crystal, symmetry, method, refractive index at long wavelengths
Cs2Y2FeNiS6, Cmcm, ML-r2SCAN shifted to the HSE06 gap, 2.27